Learned estimates of DFT results for known or invented materials:

Compound, Symmetry, Method, Remark, Result
TaPd2 on AlSb(110), -, ML-r2SCAN meta-GGA, -, interface energy 0.2 J/m²
glassy 47.6GeO₂–19Nb₂O₅–33.3HfO₂ (mol%), -, ML-r2SCAN with HSE06's shift, a learned potential made the glass; this method failed a lab check, predicted Tauc gap 4.6 eV
Pu₆Sb₂Te₃S, C2/m, ML-r2SCAN+rVV10, -, shear modulus 32 GPa
Na₂LuSbS₄, R3̄m, ML-r2SCAN meta-GGA, -, electronic permittivity by r2SCAN 6.7
Mg₃CuAl₃Ge₂, P6̄2m, ML-r2SCAN meta-GGA, -, plasma frequency 4.3 eV
bilayer Ta3IrS8, -, ML-r2SCAN+rVV10, this method failed a lab check, work of separation 0.34 J/m²
LuPtIn(101̄2), P6₃mc, ML-RPBE, -, adsorption energy of O by RPBE -1.6 eV
La2MgO4, Cmce, ML-r2SCAN meta-GGA, -, bulk modulus 138 GPa
IrO₂ in contact with GaP (001), -, ML-r2SCAN meta-GGA, -, interface energy -1.7 J/m²
Al (001) in contact with MgF₂ (100) (rutile structure), -, ML-r2SCAN+rVV10, this method failed a lab check, work of separation 0.2 J/m²
"CdS/GaAsP (P fraction 0.125), strained to GaAs (001)", -, ML-HSE06 + spin-orbit coupling, this method failed a lab check, hole barrier from the first layer into the second -1.3 eV
"(Ti,Po)Ox-inserted amorphous SiO₂/HfO₂ (inserted cations: 75% Ti, 25% Po)", -, ML-r2SCAN meta-GGA, a learned potential made the glass; this method failed a lab check; the HfO2 is largely crystalline, threshold shift -0.57 V